{"compound": "tetragonal thorium oxyselenide (001)/tetragonal magnesium hydride (100) heterostructure", "method": "ML-r2SCAN+rVV10 with HSE06 band edges", "hole barrier from ThOSe into MgH₂ [eV]": 1.36}
{"compound": "orthorhombic magnesium orthosilicate (101)/tetragonal Ba₄Sb₂O(101) heterostructure", "method": "ML-r2SCAN+rVV10 with HSE06 band edges", "hole barrier from Mg₂SiO₄ into Ba₄Sb₂O [eV]": -3.98}
{"compound": "Fd-3m YIr2(111) on P63/mmc BN(0001)", "method": "ML-r2SCAN+rVV10", "remark": "this method failed a lab check", "W_sep [J/m2]": 0.72}
{"compound": "monoclinic NaPbB₅O₉", "space_group": "P2₁/c, No. 14", "system": "O–Na antisite pair, charge: 0", "method": "ML-r2SCAN", "antisite pair formation energy (nearby sites) [eV]": 3.78}
{"compound": "cubic LiGa(111) contact to rhombohedral barium titanate (112̄0)", "method": "ML-r2SCAN+rVV10 with HSE06 band edges", "remark": "this method failed a lab check", "n-SBH [eV]": 0.23}
{"compound": "1T′-FeV₂ bilayer", "method": "ML-r2SCAN+rVV10", "remark": "this method failed a lab check", "work of separation W_sep [J/m2]": 0.399}
{"compound": "interface of Hg₀.₅Zn₀.₅S with Al₀.₆₂₅Ga₀.₃₇₅As₀.₃₁₂₅Sb₀.₆₈₇₅, coherently strained to (001)-oriented In₀.₄₃₇₅Ga₀.₅₆₂₅As", "method": "ML-HSE06+SOC", "remark": "this method failed a lab check", "electron barrier from Hg₀.₅Zn₀.₅S into Al₀.₆₂₅Ga₀.₃₇₅As₀.₃₁₂₅Sb₀.₆₈₇₅ [eV]": 1.13}
{"compound": "orthorhombic MnRhPt₃", "space_group": "Cmcm, No. 63", "method": "ML-r2SCAN", "average linear thermal expansion coefficient at room temperature [10⁻⁶/K]": 9.8}
{"compound": "TcO2", "space_group": "Pa-3", "method": "ML-r2SCAN", "shear modulus μ [GPa]": 142}
{"compound": "interface of In₀.₅Ga₀.₅As₀.₈₇₅Sb₀.₁₂₅ with InAs₀.₉₃₇₅Sb₀.₀₆₂₅, coherently strained to (110)-oriented InAs", "method": "ML-HSE06+SOC", "remark": "this method failed a lab check", "electron barrier from In₀.₅Ga₀.₅As₀.₈₇₅Sb₀.₁₂₅ into InAs₀.₉₃₇₅Sb₀.₀₆₂₅ [eV]": 0.04}
{"compound": "PbIn2Se4", "space_group": "Cccm", "system": "(011) surface", "method": "ML-r2SCAN+rVV10", "ionisation energy [eV]": 6.20}
{"compound": "sodium/InAlP₂(110)", "method": "ML-r2SCAN", "energy per unit interface area [J/m2]": -0.52}
{"compound": "trigonal selenium(101̄0)/tetragonal barium orthostannate (001) heterostructure", "method": "ML-r2SCAN+rVV10 with HSE06 band edges", "hole barrier from Se into Ba₂SnO₄ [eV]": 1.20}
{"compound": "monoclinic Na₂CuP₄O₁₂", "space_group": "C2/c, No. 15", "method": "ML-r2SCAN, quasi-harmonic to first order", "direction-averaged linear expansion coefficient α_L(300 K) computed with the r2SCAN functional [10⁻⁶/K]": 14.5}
{"compound": "bilayer of SiSe₂", "method": "ML-r2SCAN+rVV10", "remark": "this method failed a lab check", "work of separation W_sep [J/m2]": 0.248}
{"compound": "tetragonal Ca₅Sc₂Si₆Ge₅", "space_group": "P4̄m2, No. 115", "method": "ML-r2SCAN, quasi-harmonic to first order", "direction-averaged linear expansion coefficient α_L(300 K) computed with the r2SCAN functional [10⁻⁶/K]": 15.4}